Surrogate-model predictions

I41md NbAs(001) on Fm-3m NaF(100) by estimated r2SCAN+rVV10 (remark: this method failed a lab check: work of separation) => W_sep 0.4 J/m^2
SrGa4(101) [I4/mmm]/MgGeAs2(100) [I-42d] junction by estimated r2SCAN+rVV10 (remark: this method failed a lab check: work of separation) => W_sep 1.38 J/m^2
Mo2GaC(0001) [P6_3/mmc]/LaAlO3(11-20) [R-3c] junction by estimated r2SCAN+rVV10 (remark: this method failed a lab check: work of separation) => W_sep 2.06 J/m^2
W(110)/4H-type SiC(11−20) by estimated r2SCAN+rVV10 (remark: this method failed its lab check) => W_sep 4.27 J/m^2
PaAs2(001) [P4/nmm]/KI(110) [Fm-3m] junction by estimated r2SCAN+rVV10 (remark: this method failed a lab check: work of separation) => W_sep 0.3 J/m^2
TaC(100) [Fm-3m]/BiF3(010) [Pnma] junction by estimated r2SCAN+rVV10 (remark: this method failed a lab check: work of separation) => W_sep 0.9 J/m^2
Zn(0001)/N-ended Ta2N(−12−11) by estimated r2SCAN+rVV10 (remark: this method has passed no lab check, and failed one on pairs that react) => W_sep 2.08 J/m^2
ZrB12(100) [Fm-3m]/TaSb2(10-1) [C2/m] junction by estimated r2SCAN+rVV10 => W_sep 1.45 J/m^2
ThSiO4(110) [I4_1/amd]/Bi2MgO6(100) [P4_2/mnm] junction by estimated r2SCAN+rVV10 => W_sep 2.13 J/m^2
LaZn5(10-10) [P6/mmm]/ThNi2(0001) [P6/mmm] junction by estimated r2SCAN+rVV10 => W_sep 3.59 J/m^2
ZrTe2(0001) [P-3m1]/HfGeO4(001) [I4_1/a] junction by estimated r2SCAN+rVV10 (remark: this method failed a lab check: work of separation) => W_sep 0.27 J/m^2
R-3m RbDyO2(10-14) on Ibam Ba2ZnSb2(011) by estimated r2SCAN+rVV10 => W_sep 0.71 J/m^2
ZnSe(110) [F-43m]/RbBr(110) [Fm-3m] junction by estimated r2SCAN+rVV10 => W_sep 0.27 J/m^2
Pm-3n Nb3Ge(100) on Pm-3m ZrRh3(100) by estimated r2SCAN+rVV10 => W_sep 5.43 J/m^2
CaGeN2(001) [I-42d]/SrTe(100) [Fm-3m] junction by estimated r2SCAN+rVV10 => W_sep 0.76 J/m^2
NbAs(101) [I4_1md]/TbVO4(110) [I4_1/amd] junction by estimated r2SCAN+rVV10 (remark: this method failed a lab check: work of separation) => W_sep 1.36 J/m^2